Surrogate-model predictions

## IrO2(100) grown on CuS(0001)
ML-predicted r2SCAN+rVV10 results
work per unit area to separate the interface into two free surfaces: 1.53 J/m²

## TaGe2(10-10) grown on Cr3C(001)
ML-predicted r2SCAN+rVV10 results
work per unit area to separate the interface into two free surfaces: 4.79 J/m²

## Zn2SnO4(001) [spinel (100)] grown on hexagonal GaN(11-20)
ML-predicted r2SCAN+rVV10 results
work per unit area to separate the interface into two free surfaces: 1.51 J/m²

## P63/mcm Hf5Ge3(10-10) on Fd-3m HfMo2(100)
ML-predicted r2SCAN+rVV10 results
work per unit area to separate the interface into two free surfaces: 4.25 J/m²